Estimates for ideal, clean interfaces

LuPd(110) grown on SrCN2(11-20) by ML-predicted r2SCAN+rVV10 (remark: this method failed a lab check: work of separation) → work of separation 1.2 J/m²
FeNi3(111) grown on Cd(0001) by ML-predicted r2SCAN+rVV10 → work of separation 2.4 J/m²
Mg3P2(110) grown on CsCl(110) by ML-predicted r2SCAN+rVV10 → work of separation 0.6 J/m²
IrO2(110) grown on SrMg2N2(10-11) by ML-predicted r2SCAN+rVV10 (remark: this method failed a lab check: work of separation) → work of separation 1.8 J/m²
HfTe3(001) grown on Sr3GeO(100) by ML-predicted r2SCAN+rVV10 (remark: this method failed a lab check: work of separation) → work of separation 1.2 J/m²
I-4 Cu2ZnSnS4(100) on I41/a SrMoO4(001) by ML-predicted r2SCAN+rVV10 → work of separation 0.5 J/m²
TaN(11-20) [P-6m2] grown on CuInO2(01-12) by ML-predicted r2SCAN+rVV10 (remark: this method failed a lab check: work of separation) → work of separation 2.1 J/m²
Ni(111)/MgWO4(−111) (wolframite type) by ML-predicted r2SCAN+rVV10 (remark: this method failed a lab check: a work of adhesion's change between two substrates) → work of separation 1.1 J/m²